Predictions of a model fitted to DFT

* rhombohedral Rh5ZrSb2 (space group R-3): ML-r2SCAN meta-GGA reflectance at 633 nm 54.9 %